Estimates, from a fitted model

The ML-estimated lattice constant c of Mg0.01Ni0.99Re2O8 (space group P-3m1) is close to 6.37 angstroms.

The ML-estimated lattice constant c of Au0.2Bi0.8ClO (space group R-3) is close to 26.93 angstroms.